These calculated values have been blurred a little, so none is exact

{"compound": "α-quartz SiO2", "space_group": "P3221", "system": "P on Si's site next to P on Si's site", "method": "approximate HSE06", "remark": "the host may rearrange around P_Si–P_Si(0)", "binding energy in the neutral charge state [eV]": 3.01}